Machine-learning estimates, not calculations

Q: What does ML-r2SCAN+rVV10 give for a film of cubic platinum(110) on cubic ZrRu(110)?
A: The separation work is 4.94 J/m^2.